Learned estimates of DFT results for known or invented materials (not first-principles results)

crystal; symmetry; functional; estimated least direct gap [eV]
B2MgMnO6; R-3; ML-GW (G0W0@r2SCAN); 4.22
C10H6MnN4NiS4; P4_2/mmc; ML-HSE; 2.34
TaHfAlO6; P4_2nm; ML-r²SCAN; 3.49
CoAlO3; P2_1; ML-HSE; 3.65
Sr2SiS3; Pnnm; ML-r2SCAN+rVV10; 1.99
GaCdLiF6; P-31c; ML-r²SCAN; 5.48
Co5Cd4Te3O18; C2/c; ML-HSE; 2.23
Sr3GeBr8; R-3m; ML-r2SCAN+rVV10; 3.67